Estimated by a model fitted to DFT

Within surrogate r2SCAN+rVV10, the Pt(110)/Bi$_2$TeO$_5$(100) interface (remark: this method failed a lab check: work of separation) is found to have a W$_{sep}$ of 1.25 J/m².
Within surrogate r2SCAN+rVV10, the Ag$_2$BaS$_2$(0001)/PbCl$_2$(001) interface is found to have a W$_{sep}$ of 0.51 J/m².
the CuScO$_2$(11$\bar{2}$0)/SrTiO$_3$(100) interface was studied in surrogate r2SCAN+rVV10, where its W$_{sep}$ equals 1.57 J/m².
the VB(010)/Mo$_2$N(100) interface was studied in surrogate r2SCAN+rVV10, where its W$_{sep}$ equals 4.98 J/m².
Within surrogate r2SCAN+rVV10, the Be(10$\bar{1}$1)/CoAl(110) interface is found to have a W$_{sep}$ of 4.01 J/m².
Within surrogate r2SCAN+rVV10, the TaN(11$\bar{2}$0) (P$\bar{6}$2m)/AgAlTe$_2$(110) interface (remark: this method failed a lab check: work of separation) is found to have a W$_{sep}$ of 0.87 J/m².
Within surrogate r2SCAN+rVV10, the LiZn(110)/cubic GaN(110) interface (remark: this method failed a lab check: work of separation) is found to have a W$_{sep}$ of 1.78 J/m².
the TiAl(110)/NbIr(101) interface was studied in surrogate r2SCAN+rVV10, where its W$_{sep}$ equals 3.92 J/m².
Within surrogate r2SCAN+rVV10, the RbO(001)/Cu$_2$HgSiTe$_4$(110) interface is found to have a W$_{sep}$ of 0.47 J/m².
the Ba$_2$PdF$_6$(100)/NaI(100) interface was studied in surrogate r2SCAN+rVV10, where its W$_{sep}$ equals 0.65 J/m².
Pm-3m LuMg(110) on Fm-3m TaC(100) was studied in surrogate r2SCAN+rVV10, where its W$_{sep}$ equals 2.78 J/m².
P63/mmc Ru(0001) on Pnnm RuSb2(101) was studied in surrogate r2SCAN+rVV10 (remark: this method failed a lab check: work of separation), where its W$_{sep}$ equals 2.97 J/m².
Within surrogate r2SCAN+rVV10, I4/mcm Pt3Ge(112) on P42/n Zr3Si(110) is found to have a W$_{sep}$ of 5.14 J/m².
the Mo$_2$B(001)/Ru(0001) interface was studied in surrogate r2SCAN+rVV10, where its W$_{sep}$ equals 5.56 J/m².
the LuRh$_2$(110)/CdTe(110) interface was studied in surrogate r2SCAN+rVV10 (remark: this method failed a lab check: work of separation), where its W$_{sep}$ equals 1.83 J/m².
the W$_2$C(010)/Cu$_2$ZnSiTe$_4$(110) interface was studied in surrogate r2SCAN+rVV10 (remark: this method failed a lab check: work of separation), where its W$_{sep}$ equals 1.89 J/m².